Q: What does ML-r2SCAN give for tetragonal Sr3Ge9IrRh2 in I4mm?
A: The E_form is -0.53 eV per atom.

Q: What does ML-r2SCAN give for orthorhombic Zn5OS4 in Cmc21?
A: The E_form is -1.07 eV per atom.

Q: What does ML-r2SCAN give for V2Pt9Ga in P4/mmm?
A: The E_form is -0.51 eV per atom.

Q: What does ML-r²SCAN+rVV10 give for K2Rb5Na5Se2O4 in P21/m?
A: The E_form is -1.25 eV per atom.

Task: estimate the ML-r²SCAN+rVV10 result for monoclinic IrLa4Se2S in P2/m.
Answer: E_form -1.93 eV per atom

Q: What does ML-r²SCAN+rVV10 give for monoclinic C4Ir6F4O2 in P21/c?
A: The E_form is -0.69 eV per atom.

Q: What does ML-r2SCAN give for trigonal Mo2HfCaO4 in P3?
A: The E_form is -2.48 eV per atom.

Q: What does ML-r2SCAN give for cubic Rh4SrAs12 in Im-3?
A: The E_form is -0.55 eV per atom.